| compound | symmetry | system | functional | unrelaxed formation energy E_f [eV] |
|---|---|---|---|---|
| FeB4 | Immm | neutral Fe monovacancy, Fe-rich | ML-DFT-r2SCAN | 2.98 |
| SmSb(As2O7)2 | Pna21 | neutral Sm vacancy, Sm-rich | ML-DFT-r2SCAN | 17.6 |
| SnHf3C2Mo2 | P3m1 | neutral Sn monovacancy, Sn-rich | ML-DFT-r2SCAN | 1.73 |
| CrB | Cmcm | neutral B monovacancy, B-rich | ML-DFT-r2SCAN | 2.30 |
| AcGdHf2O7 | Imma | neutral Gd monovacancy, Gd-rich | ML-DFT-r2SCAN | 15.2 |
| Ta3Te4 | C2/m | neutral Ta vacancy, Ta-rich | ML-r2SCAN+rVV10 | 0.85 |
| Ti4Ga5Ge | P4/m | neutral Ga monovacancy, Ga-rich | ML-DFT-r2SCAN | 1.72 |
| CoGeO3 | R-3 | neutral O monovacancy, O-rich | ML-DFT-r2SCAN | 5.07 |
| Sc2MnRh5B2 | P4/mbm | neutral Rh vacancy, Rh-rich | ML-DFT-r2SCAN | 2.68 |
| Nb5Pd4Si4 | I4/m | neutral Si monovacancy, Si-rich | ML-DFT-r2SCAN | 3.63 |
| Sr6Ir2Tc | Immm | neutral Ir vacancy, Ir-rich | ML-DFT-r2SCAN | 1.34 |
| Sc2Cu2In | P4/mbm | neutral Cu monovacancy, Cu-rich | ML-DFT-r2SCAN | 0.94 |
| Pd5CdW | P4/mmm | neutral Pd monovacancy, Pd-rich | ML-DFT-r2SCAN | 1.71 |
| YNbO2 | P6_3/mmc | neutral Y monovacancy, Y-rich | ML-DFT-r2SCAN | 6.7 |
| Ag6PS5I | Cc | neutral I monovacancy, I-rich | ML-DFT-r2SCAN | 2.41 |
| Ba(N3)Br | P2_1/m | neutral N monovacancy, N-rich | ML-DFT-r2SCAN | 2.28 |